Estimates, from a fitted model

Columns: ML-estimated indentation hardness [gigapascals]; ML-estimated energy of formation [eV/atom]; ML-estimated linear thermal expansion coefficient [10⁻⁶/K]; ML-estimated melting point [K]
Ca3S2Cl2 = 1.66 -2.55 17 1600
MnTiSb4 = 3.24 -0.30 14 1100
EuHf3B = 4.66 -0.31 9 1800
Sc2Co2Al = 7.0 -0.46 12 1400
Na2ZnSi2Se6 = 1.94 -0.88 17 930
TaNbVAsW = 8.2 -0.34 7.1 2100
Zn0.08Cu0.92Bi2O4 [P4/ncc, tetragonal] = 3.23 -1.21 11 1200
Ti0.3V0.7Ir = 7.4 -0.56 8 2200
Sb2SnO7 = 9.7 -1.65 5.1 1600
BiCoS [Pbca, orthorhombic] = 5.9 -0.30 12 1100
HgS3 [Pm-3m, cubic] = 1.10 -0.11 19 700
Ag6TlSbS5 = 0.94 -0.19 20 830
BiMnSe = 1.31 -0.43 16 1000
GaCo3 = 3.37 -0.17 13 1400
ErV2Ge2 = 5.4 -0.60 11 1900
K2BrF7 = 0.92 -1.83 46 570
LaLi2Si2 = 5.2 -0.56 16 1500
GeAl3 = 2.32 -0.06 19 810
YbNiGe = 4.71 -0.72 14 1500
PdCoMgAu [Fm-3m, cubic] = 2.88 -0.31 16 1300
Al4C4Ge = 9.7 -0.15 7.4 1800
Co3MnSi = 7.7 -0.35 11 1500
Sn2Er2Te7 = 1.68 -0.81 14 1200
Au2Er2Tb [I4/mmm, tetragonal] = 2.33 -0.78 13 1700
RbNd2AgS4 = 2.21 -1.82 14 1500
As2Se2O11 = 4.65 -1.01 11 830
NiNb2C = 9.6 -0.44 7.6 2000
In2BaGeS6 = 3.58 -1.08 11 1300
Cd11Sn2 = 0.73 0.00 28 510
CoTa = 12.3 -0.23 8 2000
BaMg(SiSe3)2 = 2.70 -1.17 13 1200
Ni0.9Rh0.1 = 1.79 -0.03 12 1700